Values estimated by a neural network

ML-r2SCAN, quasi-harmonic to first order predicts that HfCu3C8 in P6/mmm has a r²SCAN orientation-averaged coefficient of linear thermal expansion at 300 K of 9.0 ×10⁻⁶ K⁻¹.
ML-hybrid DFT (HSE06) predicts that CoMg₆NiO₈ in P4/mmm has an estimated energy gap of 4.33 eV.
ML-r2SCAN+rVV10 with HSE06 band edges predicts that a film of HfRu(110) (Pm-3m) on lithium antimonide (110) (Fm-3m), fit 2 (remark: this method failed a lab check) has an n-type SBH of 0.20 eV.
ML-DFT (r2SCAN) predicts that As₂Ni₅Sn in I4/mmm has an estimated energy gap of 0.00 eV.